* In0.75Ga0.25As0.4375P0.5625/GaP0.5Sb0.5 on In0.1875Al0.8125As(001): ML-HSE06 with spin–orbit coupling (remark: this method failed a lab check) Ec(GaP₀.₅Sb₀.₅) - Ec(In₀.₇₅Ga₀.₂₅As₀.₄₃₇₅P₀.₅₆₂₅) 0.68 eV
* Zn₅Cr₄Ni₁₅ [F-43m]: ML-DFT-r2SCAN compression modulus 173 GPa
* Fe₁₁V₄O₂₄ [R3]: ML-DFT-HSE06 ΔEf -1.94 eV/atom
* NiSiO₄ [P-3m1]: ML-DFT-r2SCAN high-frequency dielectric constant ε∞ (r2SCAN) 5.73
* SrMn2As2 [I4/mmm], Si on As's site, in the growth that favours it most: ML-r2SCAN+rVV10 with HSE06 band edges (remark: further charges may be stable) defect formation energy with EF halfway between the VBM and CBM 0.84 eV
* CaMoO₄ [I4₁/a], Oᵢ: ML-DFT-HSE06 (remark: further charges may be stable) (0/1−) charge transition level above the VBM 3.12 eV
* LaScO₂S [P4mm]: ML-DFT-r2SCAN high-frequency dielectric constant ε∞ (r2SCAN) 4.73
* hexagonal Nb₄AlC₃ (0001)/YBO₃ (100) [Pnma] interface: ML-r2SCAN+rVV10 with HSE06 band edges (remark: this method failed a lab check) n-type Schottky barrier height 2.38 eV
* C5H6N2 [P212121]: ML-r2SCAN+rVV10 predicted band gap 3.72 eV
* Nb-ended aluminium diboride-structured NbB₂ (0001)–CuAu (101) interface: ML-r2SCAN+rVV10 (remark: this method failed a lab check) work of separation W_sep 4.06 J m⁻²
* (10-1)-oriented RhS₄ surface [P2/m]: ML-r2SCAN+rVV10 work function 5.39 eV
* film of AuZn on a-SiO₂: ML-DFT-r2SCAN (remark: a learned potential made the glass) unrelaxed work of separation 0.17 J m⁻²
* amorphous aluminum hafnium oxide (Hf/(Al+Hf) = 0.25): ML-r2SCAN+rVV10 (remark: a learned potential made the glass) tensile modulus 157 GPa
* Ac₂PtSn₆ [Cmmm], Pt–Sn antisite pair, charge: 0: ML-DFT-r2SCAN swap energy ΔE_swap for two nearby atoms 1.22 eV
* Rb₂KTlCl₆ [P2₁/c]: ML-r2SCAN+rVV10 mh 13.2 m0
* K2B2Se7 [C2/c]: ML-r2SCAN+rVV10 effective mass of electrons 0.88 m0